Approximate values from a learned model for real and hypothetical materials (not first-principles results):

Within ML-DFT-r2SCAN, amorphous Ge36Te6Mg6Se52 (remark: a learned potential made the glass) is found to have a static dielectric constant ε0 of 14. Within ML-r2SCAN+U, a neutral oxygen-site vacancy in NpPtMg2O8 (space group Cmmm) (in the oxygen-rich limit) is found to have an E_form of 1.1 eV. Within ML-r2SCAN on a learned potential's paths, V migration by the interstitial mechanism in V3Ge (space group Pm-3n) (path: the easiest) is found to have an E_mig of 0.1 eV. Within ML-DFT-HSE06, GaScSr2Li2N4 (space group P-1) is found to have a predicted VBM–CBM gap of 3.1 eV. Within ML-r2SCAN+rVV10, Bi2O5W (space group Aem2) is found to have a modulus of elasticity in shear of 51 GPa. Within ML-HSE06 + SOC, Ge/Sn0.0625Si0.9375, strained to Si0.71875Ge0.28125 (001) (remark: this method failed a lab check) is found to have a valence band offset of Ge with respect to Si0.9375Sn0.0625 of 0.8 eV. Within ML-r2SCAN and r2SCAN+rVV10, Ba2ZrF8 (space group C2/m) is found to have an ε∞ of 2.4. crystalline Hf3YN4 on amorphous HfSiO4 was studied in ML-DFT-r2SCAN (remark: a learned potential made the glass; this method failed a lab check), where its effective workfunction Φ_eff equals 4.5 eV. Within ML-DD-RSH-CAM, a nitrogen-site vacancy in wurtzite-derived manganese germanium nitride (remark: further charges may be stable) is found to have a (+/0) CTL above the VBM of 2.3 eV. Within ML-DFT-r2SCAN, IrTiGe (space group F-43m) is found to have a formation enthalpy of -0.7 eV per atom. the C10H14O2 (100) surface (space group P2_1/c) was studied in ML-DFT-r2SCAN, where its VBM depth below vacuum equals 5.2 eV. (Ta2O5)0.462(Al2O3)0.218(SiO2)0.319 glass was studied in ML-r2SCAN+rVV10 (remark: a learned potential made the glass), where its E-modulus equals 87 GPa.